titanium cobalt antimonide (TiCoSb) in F-43m, Ge substituting for Sb; ML-r2SCAN with HSE06 band edges (remark: further charges may be stable); (0/-1) thermodynamic transition level above the valence band edge: 0.1 eV
amorphous Ga36Ge7Te57; an ML model of a learned potential; density ρ: 5.1 g/cm^3
CuSnTeO6 in P312, Ni substituting for Sn; ML-r2SCAN with HSE06 band edges (remark: further charges may be stable); (0/-1) thermodynamic transition level above the valence band edge: 1.5 eV
Fm-3m Ar(110) on Fm-3m PbS(100); ML-r2SCAN+rVV10 with HSE06 band edges; ΔE_v (Ar relative to PbS): -6.6 eV
bismuth tungsten oxide (Bi14WO24) in I4/m; ML-r²SCAN; heat of formation: -1.4 eV atom⁻¹
sodium gold sulfide (Na3AuS2) in R-3c; ML-HSE06; ε_inf: 3.9
potassium oxide (KO2) in Pnnm; ML-r²SCAN; predicted band gap E_g: 0.6 eV
lithium calcium silver antimonide (LiCa4Ag3Sb8) in P4/mmm; ML-r²SCAN; predicted band gap E_g: 0.0 eV